These calculated values have been blurred a little, so none is exact

Compound, Space group, System, Method, Remark, Result
monoclinic zirconium(IV) oxide, -, Nb-O pair (Nb_Zr–O_i), approximate HSE06, -, binding energy (positive if they attract) (between neutral defects) 1.08 eV
wurtzite aluminium nitride, P63mc, Sc-Y pair (Sc_Al–Y_Al), approximate HSE06, -, binding energy (positive if they attract) (Sc_Al(0) + Y_Al(0) → Sc_Al–Y_Al(0)) -0.57 eV
GaP, F-43m, "H migration by the interstitial mechanism, zinc-blende, charge -1", approximate r2SCAN, -, migration barrier (in all three dimensions) 1.45 eV
4H-carborundum, P63mc, Ge-Mg pair (Ge_Si–Mg_Si), approximate HSE06, -, transition level above valence band (+1/0) -0.31 eV
C-type yttrium sesquioxide, -, N-H pair (N_O–H_i), approximate HSE06, -, binding energy (positive if they attract) (N_O(-1) + H_i(+1) → N_O–H_i(0)) 1.56 eV
rutile GeO2, P42/mnm, F on O's site next to Si on Ge's site, approximate HSE06, -, binding energy (positive if they attract) (between neutral defects) -0.25 eV
HfZrO4, Pc, "vacancy of Hf next to interstitial H, an ordered alloy", approximate HSE06, the host may rearrange around v_Hf–H_i(0), transition level above valence band (0/-1) 1.93 eV
hexagonal lanthanum sesquioxide, -, Ge-N pair (Ge_La–N_O), approximate HSE06, the host may rearrange around Ge_La–N_O(-2), transition level above valence band (0/-2) 3.77 eV
hafnium(IV) silicate, I41/amd, Si-Si pair (Si_Hf–Si_Hf), approximate HSE06, Si_Hf–Si_Hf(+4) may not be converged, transition level above valence band (+4/+3) -0.33 eV
zinc-blende gallium monoarsenide, -, "Si diffusing interstitially, charge state +2", approximate HSE06, -, migration barrier (in all three dimensions) 1.57 eV
zinc-blende aluminium arsenide, -, C-O pair (C_As–O_As), approximate HSE06, -, binding energy (positive if they attract) (Fermi level at the valence band's top) 0.26 eV
wurtzite gallium mononitride, P63mc, In-N pair (In_Ga–N_i), approximate HSE06, -, binding energy (positive if they attract) (In_Ga(0) + N_i(+1) → In_Ga–N_i(+1)) -0.47 eV